Approximate values from a learned model:

With ML-DFT-r2SCAN, we obtain for Ni20IrPt5Rh2 [Cm] a predicted energy band gap of 0.00 eV. Calculations on Be12Nb4Fe3Si2Mo9 [I4/mmm] with ML-DFT-r2SCAN yield a ħω_p of 2.73 eV.